A fitted model's guesses for possibly hypothetical materials:

Formula  Space group  Case  Functional  Remark  Result
orthorhombic C₁₈H₂₈N₂O₂  P222₁  -  ML-r2SCAN+rVV10  -  estimated band gap E_g 3.88 eV
monoclinic Zn₂TeS  Cm  Ni-on-Zn substitution (NiZn)  ML-HSE  further charges may be stable  charge-state transition level (0/+) referenced to the VBM 0.01 eV
rhombohedral Ca₂Si₇O₁₆  R3̄  -  ML-HSE  -  static ε_r 9.3
amorphous Si50Sb7Te43  -  -  ML-r2SCAN+rVV10  a learned potential made the glass  gravimetric density 4.18 g/cc
PbMo2O8  I-4  -  ML-r2SCAN+U  -  bulk elastic modulus 58 GPa
rhombohedral CaSiB₂O₆  R3̄  N-on-O substitution (NO)  ML-HSE  further charges may be stable  charge-state transition level (-/0) referenced to the VBM 3.42 eV
amorphous W54Hf22Al17Si7 oxide  -  -  ML-r2SCAN+rVV10  a learned potential made the glass  formation energy -2.67 eV per atom
film of tetragonal MoO₂(001) on ZnF₂(100)  -  -  ML-r2SCAN+rVV10 with HSE06 band edges  this method failed a lab check  n-SBH 1.50 eV